Properties predicted by machine learning for materials that may not exist.

Ni4YLa3 (Pmm2) by ML-r²SCAN -> plasma frequency 3.65 eV
Ga3Mn2 (P4132) by ML-r²SCAN -> plasma frequency 2.26 eV
Rh2AgSn (Fm-3m) by ML-r²SCAN -> plasma frequency 5.20 eV
Pt2TaTi3 (P4/mmm) by ML-r²SCAN -> plasma frequency 4.25 eV
CuCo6Mo (P4/mmm) by ML-r²SCAN -> plasma frequency 3.90 eV
Co8MgZr3 (R3m) by ML-r²SCAN -> plasma frequency 2.68 eV
Cu3RuLa2Si4 (P-4m2) by ML-r²SCAN -> plasma frequency 3.76 eV
Cu12Zn16ZrSr10 (Immm) by ML-r²SCAN -> plasma frequency 3.10 eV
SnZnTa (Amm2) by ML-r²SCAN -> plasma frequency 3.69 eV
In3SnMgY (Pmma) by ML-r²SCAN -> plasma frequency 5.38 eV
VMnNiS4 (Imma) by ML-r²SCAN -> plasma frequency 1.85 eV
Ca4P2I (R-3m) by ML-r2SCAN+rVV10 -> plasma frequency 1.44 eV